1. Pd(001) bonded to matlockite-structured BiOCl(001): ML-r2SCAN+rVV10 with HSE06 band edges electron barrier 0.1 eV
2. Ru(0001) bonded to rhombohedral perovskite-structured LaAlO₃(101̄4): ML-r2SCAN+rVV10 with HSE06 band edges electron barrier 1.8 eV
3. K(110) bonded to B-type pentoxide-structured Ta₂O₅(111): ML-r2SCAN+rVV10 with HSE06 band edges electron barrier 0.3 eV
4. Pt(001) bonded to ilmenite-structured ZnTiO₃(101̄4): ML-r2SCAN+rVV10 with HSE06 band edges electron barrier 2.0 eV
5. CuPd(110) bonded to fluorite-structured ThO₂(111): ML-r2SCAN+rVV10 with HSE06 band edges electron barrier 2.9 eV
6. Be(0001) on ZrO2(001) (tetragonal zirconia structure): ML-r2SCAN+rVV10 with HSE06 band edges electron barrier 1.1 eV
7. Pt(111) bonded to γ-LiAlO2-structured LiAlO₂(100): ML-r2SCAN+rVV10 with HSE06 band edges electron barrier 3.3 eV
8. Pt(111) bonded to rock salt-structured BaO(001): ML-r2SCAN+rVV10 with HSE06 band edges electron barrier 2.1 eV
9. Au(111) on CaF2(110) (fluorite structure): ML-r2SCAN+rVV10 with HSE06 band edges electron barrier 5.5 eV
10. Au(001) bonded to rock salt-structured NaCl(001): ML-r2SCAN+rVV10 with HSE06 band edges electron barrier 3.5 eV
11. W(110) bonded to orthorhombic perovskite-structured LaGaO₃(010): ML-r2SCAN+rVV10 with HSE06 band edges electron barrier 2.1 eV
12. Sb(0001) bonded to TiO2-terminated cubic perovskite-structured SrTiO₃(001): ML-r2SCAN+rVV10 with HSE06 band edges electron barrier 1.1 eV
13. Ga(010) on GeO2(110) (rutile structure): ML-r2SCAN+rVV10 with HSE06 band edges electron barrier 0.6 eV
14. Ni(111) bonded to litharge-structured SnO(001): ML-r2SCAN+rVV10 with HSE06 band edges electron barrier -0.2 eV
15. Co(0001) bonded to wurtzite-structured AlN(112̄0): ML-r2SCAN+rVV10 with HSE06 band edges electron barrier 2.9 eV
16. Tl(0001) bonded to zircon-structured YPO₄(100): ML-r2SCAN+rVV10 with HSE06 band edges electron barrier 3.1 eV
17. TiN(001) bonded to ZrO₂(100) (polar orthorhombic hafnia type): ML-r2SCAN+rVV10 with HSE06 band edges electron barrier 1.2 eV
18. Os(0001) on MgF2(100) (rutile structure): ML-r2SCAN+rVV10 with HSE06 band edges electron barrier 3.2 eV
19. Li(110) bonded to wurtzite-structured BeO(112̄0): ML-r2SCAN+rVV10 with HSE06 band edges electron barrier 3.6 eV
20. Ni(001) on SnO(001) (litharge structure): ML-r2SCAN+rVV10 with HSE06 band edges electron barrier -0.1 eV
21. Pb(111) on MgAl2O4(001) (spinel structure): ML-r2SCAN+rVV10 with HSE06 band edges electron barrier 3.1 eV
22. Ag(111) bonded to orthorhombic perovskite-structured YAlO₃(100): ML-r2SCAN+rVV10 with HSE06 band edges electron barrier 3.4 eV
23. TiAl(101) bonded to fluorite-structured CaF₂(111): ML-r2SCAN+rVV10 with HSE06 band edges electron barrier 2.8 eV
24. Pt3Sn(111) on MgGa2O4(001) (spinel structure): ML-r2SCAN+rVV10 with HSE06 band edges electron barrier 2.0 eV